Estimated by a model fitted to DFT

α-quartz germania, interstitial vanadium diffusion, q=0 by ML-predicted DFT-r2SCAN -> migration barrier 0.55 eV
rhombohedral lithium tantalate, As–vacancy pair moving on the O sublattice, q=-1 by surrogate DFT-r2SCAN -> migration barrier 3.53 eV
CdTe (cadmium telluride), He_i migration, q=+2 by ML-estimated DFT-r2SCAN -> migration barrier 0.73 eV
3C-silicon carbide, Fe–vacancy pair moving on the C sublattice, q=-1 by ML-predicted DFT-HSE06 -> migration barrier 4.45 eV
AlAs (space group F-43m), Cl migration by the vacancy mechanism, zinc-blende, on As's site, paired with a vacancy of As, charge -1 by estimated DFT-r2SCAN -> migration barrier 2.73 eV
ZnO (zinc oxide), Ni_i migration, q=0 by estimated DFT-HSE06 -> migration barrier 0.74 eV
monoclinic hafnia, Re_i migration, q=+1 by ML-estimated DFT-r2SCAN -> migration barrier 3.24 eV
In2O3 (space group Ia-3), P migration by the interstitial mechanism, bixbyite, charge -1 by surrogate DFT-HSE06 -> migration barrier 1.72 eV
α-quartz silica, C_i migration, q=-2 by ML-DFT-r2SCAN -> migration barrier 1.98 eV
Si (silicon), C–vacancy pair moving on the Si sublattice, q=0 by ML-predicted DFT-HSE06 -> migration barrier 2.72 eV
ZnTe (zinc telluride), Pd_i migration, q=+1 by estimated DFT-HSE06 -> migration barrier 0.28 eV
WC-type tantalum nitride, Mn–vacancy pair moving on the N sublattice by ML-predicted DFT-r2SCAN -> migration barrier 4.63 eV
ZrO2 (space group P42/nmc), Ta migration by the interstitial mechanism, tetragonal, charge +1 by ML-DFT-r2SCAN -> migration barrier 1.94 eV
GaN (gallium nitride), Co_i migration, q=+3 by ML-DFT-r2SCAN -> migration barrier 1.84 eV
rock-salt tantalum carbide, Ge–vacancy pair moving on the C sublattice by ML-predicted DFT-r2SCAN -> migration barrier 4.01 eV
fluorite-type cobalt disilicide, Ga–vacancy pair moving on the Si sublattice by surrogate DFT-r2SCAN -> migration barrier 1.93 eV